Properties predicted by machine learning

## melt-quenched amorphous B7N31W62
ML-r2SCAN meta-GGA results
remark: a learned potential made the glass
density: 15.5 g/cm³

## amorphous As27Sb12Se50Te11
ML-r2SCAN+D3 results
remark: a learned potential made the glass
formation energy: 0.0 eV/atom

## Rb2HfFeS6 (P2_1/m), at 300 K
ML-r2SCAN+rVV10 results
isotopically pure lattice thermal conductivity: 1.0 W/(m K)

## Mg10Ag2Pd5Pt4 (P2/m), (1 0 -1) slab
ML-DFT (PBEsol) results
surface energy: 1.3 J/m2

## CsV2O5 (P2_1/c)
ML-r2SCAN+U and HSE06 results
static permittivity: 8

## Ag2B2TeS3 (C2), Va(S)
ML-DD-RSH-CAM results
remark: further charges may be stable
transition level above valence band (+1/0): 0.9 eV

## Zr6Ta5Si4N6 (I4/m)
ML-r2SCAN meta-GGA results
bulk modulus: 223 GPa

## Mn22H26Cl2N6Pd (P-1)
ML-r2SCAN+rVV10 results
energy of formation: -0.3 eV/atom

## Cd4TeSeS2 (I-42m)
ML-r2SCAN meta-GGA results
mean lattice thermal conductivity with one isotope of each element at 300 K by the Boltzmann equation in r2SCAN: 5 W/(m K)

## MgSn2O5 (Cmcm), N on O's site
ML-r2SCAN with HSE06 band edges results
remark: further charges may be stable
transition level above valence band (+1/0): 0.7 eV

## K2Hg2NiBr8 (P-1)
ML-r2SCAN+U+rVV10 results
hole mass: 3 m_e

## Sc15GaCo4Ni2Pd2 (P2/m), (001) surface
ML-r2SCAN meta-GGA results
surface energy: 1.3 J/m2

## Ra8Na3V3AsAuO16 (P1)
ML-r2SCAN meta-GGA results
estimated band gap: 2.1 eV

## antimony (C2/m), dilute V impurity
ML-r2SCAN+rVV10 results
heat of solution from its element: 0.8 eV

## rhenium (P6_3/mmc), dilute Ca impurity
ML-r2SCAN meta-GGA results
heat of solution from its element: 3.8 eV

## C6H6N2O8U (Pc), (011) surface
ML-r2SCAN+rVV10 results
ionization energy: 7.2 eV

## β-Ga2O3(100)/Re interface
ML-r2SCAN meta-GGA results
interface energy: 2.4 J/m²

## amorphous Hf75Lu25 oxynitride with 43% N
ML-r2SCAN with HSE06's shift results
remark: a learned potential made the glass; this method failed a lab check
estimated Tauc gap: 3.4 eV

## melt-quenched amorphous B0.48Si0.37Y0.15OxNy (N/(N+O) = 0.2)
ML-r2SCAN+rVV10 results
remark: a learned potential made the glass
density: 2.8 g/cm³

## RbHS2O7 (P-1)
ML-r2SCAN meta-GGA results
electronic permittivity: 2.2

## BaMg2P2 (P-3m1), Pm(Mg)
ML-r2SCAN+rVV10 with HSE06 band edges results
remark: further charges may be stable; 4f levels left out
transition level above valence band (+1/0): 1.7 eV

## KIn2S3Cl (R-3m)
ML-r2SCAN meta-GGA results
hole mass: 1.8 m_e

## MoO3 (P21), (100) surface
ML-r2SCAN meta-GGA results
ionization energy: 8.5 eV

## double-layer LiBrO2
ML-r2SCAN+rVV10 results
remark: this method failed a lab check
work of separation: 0.32 J/m²